Estimates, from a fitted model

Each compound, then its ML-estimated isotropic shear modulus [GPa]
P2Ir2O9, 52
Ba3Cr2MoO9, 83
Ge3Sn, 38.9
Mg0.99Mn0.01O2H2, 36.9
Ti2AlC0.7N0.3, 118
RbEu(FeSb)4, 25.1
Mn3Al2Ge3O12, 85
Ba0.42Ni4Sn7.49Sb4.51 [Im-3], 41.8
ErSb0.98P0.02, 40.4
CrCoPt, 105
Fe0.97Ni0.03, 76
Zr0.99Ho0.01C0.94, 167
TbTaAu5, 45.5
In0.3Al0.7As0.62P0.38, 39.4
BaCaGe, 18.7
CsYb2TlGe2, 16.6
Cs0.04Rb0.96 [Im-3m], 0.78
Ce0.86La0.14O1.9 [Fm-3m], 78
BaKPtF7, 15.7